Neural-network predictions for known or invented materials:

| Compound | Space group | System | Method | Percentage contribution of tunneling to thermal conductivity |
|---|---|---|---|---|
| cubic Al$_3$La$_2$Y$_3$O$_{12}$ | Ia$\bar{3}$d | temperature: 300 K | ML-r2SCAN meta-GGA | 23.3 |